Neural-network predictions for materials that may not exist:

* Zn$_{0.9375}$Mg$_{0.0625}$S$_{0.0625}$Se$_{0.9375}$/AlP$_{0.1875}$As$_{0.8125}$ heterojunction grown on GaAs(110): ML-HSE06 with spin–orbit coupling (remark: this method failed a lab check) conduction-band edge of the second layer above that of the first layer 0.11 eV
* Sc$_3$BiGe$_{12}$Te$_{18}$ (space group R$\bar{3}$, #148), (11$\bar{2}$0) facet: ML-r2SCAN+rVV10 ionization potential 4.95 eV
* RbKZnO2 (space group I-4m2): ML-DFT-r2SCAN predicted energy band gap 2.25 eV
* Be$_2$ScCN (space group P3m1, #156): ML-DFT-HSE06 predicted energy band gap 1.16 eV
* Nb$_{0.9}$Ta$_{0.1}$O$_{2.5}$/GaN insulator-semiconductor interface: ML-r2SCAN with hybrid band edges (remark: a learned potential made the glass; this method failed a lab check) conduction-edge offset (insulator relative to the semiconductor) 0.78 eV
* Fd-3m Si(110) on Fd-3m Ca2Ta2O7(110): ML-r2SCAN+rVV10 (remark: this method failed a lab check) ideal work of separation 1.14 J/m2
* NpFe4Ga8 (space group I4/mmm), (112) surface: ML-RPBE E$_{ads}$ of OH (RPBE) -0.64 eV
* BeSrCs$_2$F$_6$ (space group Pnma, #62): ML-DFT-r2SCAN (remark: without LO-TO splitting) highest Γ-point phonon frequency 802 cm-1
* non-crystalline Al$_{0.85}$La$_{0.15}$O$_{1.5}$: ML-DFT-r2SCAN (remark: a learned potential made the glass) low-frequency dielectric constant 11.1
* Ba$_3$NaTe$_4$ (space group I4/mmm, #139): ML-r2SCAN+rVV10 formation energy per atom -1.71 eV/atom
* CeCu3O4 (space group Pm-3n), (110) surface: ML-DFT-r2SCAN r2SCAN-calculated hydrogen adsorption energy ΔE_H -0.99 eV
* Mg$_{0.625}$Hg$_{0.375}$Se/Al$_{0.4375}$In$_{0.5625}$P heterojunction grown on GaAs(110): ML-HSE06 with spin–orbit coupling (remark: this method failed a lab check) conduction-band edge of the second layer above that of the first layer 0.67 eV
* non-crystalline Sn$_{0.63}$Si$_{0.37}$O$_2$: ML-DFT-r2SCAN (remark: a learned potential made the glass) low-frequency dielectric constant 9.9
* In0.625Al0.375As0.9375P0.0625/In0.1875Al0.75Ga0.0625As0.6875Sb0.3125 on AlP0.625Sb0.375(110): ML-HSE06 with spin–orbit coupling (remark: this method failed a lab check) valence-band edge of the first layer above that of the second layer -0.19 eV
* ScS (100) deposited on BaMoO$_4$ (001): ML-r2SCAN+rVV10 with HSE06 band edges (remark: this method failed a lab check) Schottky barrier to the conduction band 0.46 eV
* TaKF$_6$ (space group Fm$\bar{3}$m, #225), vacancy on the F sublattice (V$_{\mathrm{F}}$): ML-r2SCAN with HSE06 band edges (remark: further charges may be stable) (+1/0) CTL above the VBM 6.53 eV